Neural-network predictions for real and hypothetical materials (not first-principles results)

crystal  symmetry  functional  effective mass of electrons [m₀]
CsRbC2O4  No. 26  ML-r2SCAN meta-GGA  3